Estimated by a model fitted to DFT

Task: estimate the ML-estimated HSE06 result for Na substituting for Hf paired with Na at a site normally held by Hf at nearest-neighbour distance in monoclinic HfO2 (remark: shallow levels aren't counted).
Answer: E(0/-1) − E_VBM 0.88 eV